Formula  Space group  System  Theory  Remark  Result
MgP$_{2}$  P4$_{3}$2$_{1}$2  Si$_{P}$, in the growth regime where the defect forms most readily  ML-r2SCAN with HSE06 band edges  further charges may be stable  formation energy with the Fermi level at midgap 1.84 eV
Li$_{4}$SrP$_{2}$  R$\bar{3}$m  Te$_{P}$, in the growth regime where the defect forms most readily  ML-r2SCAN with HSE06 band edges  further charges may be stable  formation energy with the Fermi level at midgap 0.01 eV
Nb$_{2}$O$_{5}$  Cc  Vac$_{O}$, in the growth regime where the defect forms most readily  ML-r2SCAN with HSE06 band edges  further charges may be stable  formation energy with the Fermi level at midgap -1.18 eV
Cs$_{9}$Tl$_{3}$GaAgCl$_{22}$  P2$_{1}$/c  Mg$_{i}$, in the growth regime where the defect forms most readily  ML-r2SCAN+rVV10 with HSE06 band edges  further charges may be stable  formation energy with the Fermi level at midgap 1.05 eV
Cd5Ga3Sb3O17  P-1  interstitial O, in the growth that favours it most  ML-r2SCAN with HSE06 band edges  further charges may be stable  formation energy with the Fermi level at midgap 2.93 eV
Mg2ZnSe2S  Cmc21  F on S's site, in the growth that favours it most  ML-r2SCAN with HSE06 band edges  further charges may be stable  formation energy with the Fermi level at midgap 1.07 eV
MgGeAs$_{2}$  I$\bar{4}$2d  Sr$_{Ge}$, in the growth regime where the defect forms most readily  ML-r2SCAN with HSE06 band edges  further charges may be stable  formation energy with the Fermi level at midgap 3.08 eV
Ba3SnO4  Pmn21  Mn on Ba's site  an ML model of the study of a defect (r2SCAN, against HSE06's band edges, with one trapped carrier's self-interaction removed)  further charges may be stable  defect formation enthalpy at mid-gap E$_{F}$ under the growth conditions most favourable to the defect 1.21 eV
Ag$_{2}$CdZn$_{3}$Ga$_{2}$S$_{8}$  P1  Mn$_{Ag}$, in the growth regime where the defect forms most readily  ML-r2SCAN with HSE06 band edges  further charges may be stable  formation energy with the Fermi level at midgap 0.09 eV
PbS  Cmcm  Vac$_{S}$, in the growth regime where the defect forms most readily  ML-r2SCAN+rVV10 with HSE06 band edges  further charges may be stable  formation energy with the Fermi level at midgap 0.53 eV
AsCuNaO4Tl  Pmn2_1  Pt(Na) center  an ML model of the study of a defect (r2SCAN, against HSE06's band edges)  further charges may be stable  defect formation enthalpy at mid-gap E$_{F}$ under the growth conditions most favourable to the defect 2.11 eV
Sr3Al2As4  C2/c  Pt on As's site, in the growth that favours it most  ML-r2SCAN+rVV10 with HSE06 band edges  further charges may be stable  formation energy with the Fermi level at midgap 1.51 eV
Cd$_{3}$BeS$_{4}$  P$\bar{4}$3m  Li$_{Cd}$, in the growth regime where the defect forms most readily  ML-r2SCAN with HSE06 band edges  further charges may be stable  formation energy with the Fermi level at midgap 0.10 eV
Sc$_{3}$RhO$_{6}$  R$\bar{3}$  Zn$_{Sc}$  an ML model of the study of a defect (r2SCAN, against HSE06's band edges)  further charges may be stable  defect formation enthalpy at mid-gap E$_{F}$ under the growth conditions most favourable to the defect -0.05 eV
Cu$_{2}$HgGeS$_{4}$  Pmn2$_{1}$  Ru$_{i}$  an ML model of the study of a defect (r2SCAN, against HSE06's band edges)  further charges may be stable  defect formation enthalpy at mid-gap E$_{F}$ under the growth conditions most favourable to the defect 3.20 eV
CuVO$_{3}$  R$\bar{3}$  Ir$_{Cu}$, in the growth regime where the defect forms most readily  ML-r2SCAN with HSE06 band edges  further charges may be stable  formation energy with the Fermi level at midgap 1.22 eV